ML-DFT-r2SCAN gives barium aluminum phosphide (Ba5Al5P) [P-6m2] an absorptive part of the interband relative permittivity at 0.75 eV of 18.9. ML-DFT-r2SCAN predicts that LaRhSeF [P4/nmm] has an absorptive part of the interband relative permittivity at 0.75 eV of 6.4. ML-DFT-r2SCAN gives Y3NO2 [P-3m1] an absorptive part of the interband relative permittivity at 0.75 eV of 7.0. ML-DFT-r2SCAN gives titanium niobium tin carbide (TiNbSnC) [P-3m1] an absorptive part of the interband relative permittivity at 0.75 eV of 39.2. ML-DFT-r2SCAN gives intermetallic Ga2InZn2 [P4/mbm] an absorptive part of the interband relative permittivity at 0.75 eV of 139. ML-DFT-r2SCAN predicts that intermetallic YSc11 [P6/mmm] has an absorptive part of the interband relative permittivity at 0.75 eV of 35.9. ML-r2SCAN+rVV10 predicts that RhGeSe4 [C2/m] has an absorptive part of the interband relative permittivity at 0.75 eV of 15.3. ML-DFT-r2SCAN predicts that SnGa8Al6 [P-3] has an absorptive part of the interband relative permittivity at 0.75 eV of 145.